Machine-learning estimates, not calculations

Task: estimate the ML-predicted HSE06 hybrid DFT result for the B-N pair (B_Ga–Nᵢ) in cubic GaAs (remark: shallow levels aren't counted).
Answer: (1+/0) defect level above the top of the valence band 0.25 eV

Q: What does ML-HSE06 hybrid DFT give for Fe hopping between interstitial positions in LaAlO₃ (R3̄c) (rhombohedral, q = +3)?
A: The migration barrier is 1.56 eV.

Task: estimate the ML-HSE06 hybrid DFT result for the vacancy-Co pair (V_C–Coᵢ) in 4H-SiC.
Answer: binding energy for neutral defects (positive if bound) 3.09 eV

Q: What does estimated HSE06 hybrid DFT give for interstitial H next to interstitial Ni in Cu2O (Pn-3m)?
A: The binding energy for neutral defects (positive if bound) is 0.5 eV.

Task: estimate the ML-predicted r2SCAN meta-GGA result for P migration by the interstitial mechanism in WSe2 (P63/mmc) (bulk 2H, charge -1).
Answer: migration barrier 1.27 eV

Q: What does surrogate HSE06 hybrid DFT give for the Ta-Cu pair (Ta_B–Cuᵢ) in c-BN?
A: The binding energy for Ta_B (q = +2) + Cuᵢ (q = +1) ⇌ (Ta_B-Cuᵢ) (q = +3) (positive if bound) is -0.77 eV.

Q: What does estimated HSE06 hybrid DFT give for C on O's site next to interstitial Cr in bixbyite In2O3 (Ia-3)?
A: The binding energy for n-type limit, EF = Ec (positive if bound) is 1.73 eV.

Q: What does estimated r2SCAN meta-GGA give for vacancy-assisted diffusion of substitutional Re on Sn sites in SnO₂ (P4₂/mnm) (rutile, q = -1)?
A: The migration barrier is 3.86 eV.

Task: estimate the ML-predicted HSE06 hybrid DFT result for Ge on Ga's site next to Na on Ga's site in beta-Ga2O3 (C2/m) (remark: shallow levels aren't counted).
Answer: (0/1-) defect level above the top of the valence band 1.03 eV

Q: What does ML-predicted HSE06 hybrid DFT give for the P-vacancy pair (P_N–V_N) in β-Si₃N₄?
A: The binding energy for P_N (q = 0) + V_N (q = -1) ⇌ (P_N-V_N) (q = -1) (positive if bound) is 1.2 eV.

Q: What does ML-HSE06 hybrid DFT give for the C-Sc pair (C_Zr–Sc_Zr) in baddeleyite (ZrO₂)?
A: The binding energy for neutral defects (positive if bound) is 0.77 eV.

Q: What does estimated HSE06 hybrid DFT give for the C-P pair (C_In–P_In) in zinc blende InP?
A: The binding energy for C_In (q = -1) + P_In (q = 0) ⇌ (C_In-P_In) (q = -1) (positive if bound) is 0.92 eV.

Task: estimate the surrogate HSE06 hybrid DFT result for the vacancy-Ni pair (V_Mg–Niᵢ) in rock salt MgO (remark: shallow levels aren't counted).
Answer: (0/1-) defect level above the top of the valence band 3.32 eV

Task: estimate the estimated HSE06 hybrid DFT result for Ge hopping between interstitial positions in LiTaO₃ (R3c) (rhombohedral, q = +2).
Answer: migration barrier 1.4 eV

Task: estimate the ML-predicted HSE06 hybrid DFT result for the Ca-Cl pair (Ca_Al–Cl_N) in wurtzite AlN (P6₃mc) (remark: shallow levels aren't counted).
Answer: (2+/1+) defect level above the top of the valence band 0.21 eV

Task: estimate the surrogate HSE06 hybrid DFT result for the Be-Cr pair (Beᵢ–Crᵢ) in C (Fd3̄m).
Answer: binding energy for neutral defects (positive if bound) 2.34 eV

Task: estimate the surrogate HSE06 hybrid DFT result for the Sn-Zr pair (Sn_Al–Zr_Al) in corundum (Al₂O₃) (remark: shallow levels aren't counted).
Answer: (1-/2-) defect level above the top of the valence band 7.46 eV

Task: estimate the ML-predicted HSE06 hybrid DFT result for the C-Li pair (C_O–Li_Si) in alpha-quartz SiO₂ (P3₂21) (remark: shallow levels aren't counted).
Answer: (1-/3-) defect level above the top of the valence band 6.3 eV

Task: estimate the ML-estimated HSE06 hybrid DFT result for the C-Co pair (C_As–Coᵢ) in zinc blende BAs.
Answer: binding energy for p-type limit, EF = Ev (positive if bound) 0.96 eV

Task: estimate the ML-estimated HSE06 hybrid DFT result for the P-Cr pair (P_Si–Crᵢ) in c-Si.
Answer: binding energy for n-type limit, EF = Ec (positive if bound) 0.16 eV

Task: estimate the ML-predicted HSE06 hybrid DFT result for the Fe-Ga pair (Fe_Al–Ga_Al) in zinc blende AlAs (F4̄3m) (remark: shallow levels aren't counted).
Answer: (0/1-) defect level below the bottom of the conduction band 1.06 eV

Task: estimate the ML-HSE06 hybrid DFT result for the Sn-Sr pair (Sn_La–Sr_La) in hexagonal La₂O₃.
Answer: binding energy for Sn_La (q = -3) + Sr_La (q = -1) ⇌ (Sn_La-Sr_La) (q = -4) (positive if bound) -0.23 eV

Task: estimate the ML-HSE06 hybrid DFT result for the Be-Ge pair (Be_Ga–Ge_Zn) in InGaZnO₄ (P2/m) (atomically ordered alloy).
Answer: binding energy for Be_Ga (q = 0) + Ge_Zn (q = +2) ⇌ (Be_Ga-Ge_Zn) (q = +2) (positive if bound) 0.08 eV

Task: estimate the surrogate HSE06 hybrid DFT result for Cl on O's site next to Fe on Sn's site in alpha-SnO (P4/nmm).
Answer: binding energy for neutral defects (positive if bound) 0.14 eV

Task: estimate the ML-HSE06 hybrid DFT result for a Na-for-Sc substitution paired with Be at an interstitial site in cubic scandium oxide (Ia-3) (remark: shallow levels aren't counted).
Answer: (0/2-) defect level above the top of the valence band 5.36 eV

Q: What does estimated HSE06 hybrid DFT give for the Sc-Y pair (Sc_Hf–Y_Hf) in hafnon (HfSiO₄) (remark: shallow levels aren't counted)?
A: The (0/1-) defect level above the top of the valence band is 0.6 eV.

Q: What does ML-estimated HSE06 hybrid DFT give for the Nb-vacancy pair (Nb_Si–V_Si) in sinoite (Si₂N₂O)?
A: The binding energy for Nb_Si (q = +1) + V_Si (q = -2) ⇌ (Nb_Si-V_Si) (q = -1) (positive if bound) is 2.89 eV.

Q: What does ML-HSE06 hybrid DFT give for the F-Li pair (F_O–Liᵢ) in m-HfO₂ (remark: shallow levels aren't counted)?
A: The (0/2-) defect level above the top of the valence band is 5.61 eV.

Task: estimate the ML-estimated HSE06 hybrid DFT result for the B-Fe pair (B_Ge–Feᵢ) in zinc blende Si₀.₅Ge₀.₅ (F4̄3m) (atomically ordered alloy).
Answer: binding energy for B_Ge (q = -1) + Feᵢ (q = +1) ⇌ (B_Ge-Feᵢ) (q = 0) (positive if bound) 0.52 eV

Task: estimate the ML-predicted HSE06 hybrid DFT result for the Mg-P pair (Mg_Mo–P_S) in molybdenite (MoS₂) (P6₃/mmc).
Answer: binding energy for Mg_Mo (q = 0) + P_S (q = -1) ⇌ (Mg_Mo-P_S) (q = -1) (positive if bound) 1.07 eV

Q: What does ML-predicted HSE06 hybrid DFT give for vacancy-assisted diffusion of substitutional Ge on Zn sites in ZnSe (F4̄3m) (zinc-blende, q = -2)?
A: The migration barrier is 1.68 eV.

Task: estimate the surrogate HSE06 hybrid DFT result for the W-H pair (W_Zr–Hᵢ) in zircon-type ZrSiO₄ (remark: shallow levels aren't counted).
Answer: (2+/1+) defect level above the top of the valence band 3.37 eV